Throughout this document, values are a machine-learned model's estimates of what the named functional would produce, not calculations or measurements. Some random noise has been added.

ML-estimated r2SCAN | Sb on a host lattice site at the NiSi/SiGe(001) interface (remark: an idealized interface) | segregation energy per atom (most stable interface position minus a position inside the semiconductor) | -1.5 eV
Here the complex binding energy (sum of the two neutral formation energies minus that of the neutral pair) for a complex of the Hf_i defect and one Te atom in place of a host O atom at nearest-neighbour separation in Sc2O3 is given by ML-estimated HSE06 as 0.8 eV.
In the case of litharge-type SnO(001) coated with Sn(100), with H at 3/4 monolayer coverage at the boundary (remark: this method failed a lab check: a work of adhesion's change between two substrates), the relaxed work of separation from ML-estimated r2SCAN+rVV10 is 0.3 J/m2.
The ML-estimated HSE06 data give the overall cluster binding energy (all species neutral, positive when more stable than the fully separated parts) for a vacancy decorated with two Sn and one Sb on adjacent substitutional sites in Ge as about 2.47 eV.
For the bulk-to-interface segregation energy of substitutional Be placed at the Pb (fcc)-on-Si(110) interface (remark: an idealized interface), ML-estimated r2SCAN yields -1.1 eV.
For the segregation energy of amorphous Ca0.8Ge0.2O1.2 on SiGe(001) with Mg at a site normally held by Si at the interface (remark: an idealized interface; a learned potential made the glass), ML-estimated r2SCAN yields -0.7 eV.
